Estimates, from a fitted model

Columns: ML-estimated total thermal conductivity [W/m·K]; ML-estimated volume per atom [Å³/atom]; ML-estimated formation enthalpy [eV per atom]
Eu2HgP2 = 1.4 25.4 -1.0
SrLaPbS3F = 1.0 23.8 -2.2
ErTeF = 2.7 22.6 -2.8
Ru0.85Ir0.15Se2 = 6.2 17.62 -0.55
Li3Sn0.9Al0.1Bi7 = 9 27.0 -0.23
LiAlS0.6Se1.4 = 3.9 21.9 -1.3
Na5FeTa2O9 = 2.2 12.11 -2.5
K2SH2O3F4 = 0.78 14.00 -2.0
Ge2P3Se6 = 1.7 25.3 -0.19
Ba0.5Sr0.5F2 = 3.6 17.98 -4.2
YAu2 = 55 20.3 -0.8
YbGdSe3 = 1.1 25.6 -2.0
Bi2Si2O7 = 2.3 13.88 -2.3
Ni3Sb2 = 24 15.44 -0.28
Ti0.63Hf0.37B2 = 90 9.04 -1.1
Eu4Sc4Te2C3O24 = 3.6 12.06 -2.7
Sc0.3Yb1.7Si2O7 (space group C2/m) = 4.1 12.38 -3.5
PH2IF2 = 1.2 18.13 -1.1
KPrAs2 = 1.5 29.4 -1.0
Cu3AsO4 = 3.0 12.17 -0.9
Y2Mn12As7 = 3.1 15.78 -0.50
Ga0.08B0.92Sb = 90 18.56 0.14
SrPbGe2O6 (space group P4mm) = 1.9 14.02 -2.1
HoMnO0.75S2.25 = 1.7 18.01 -2.0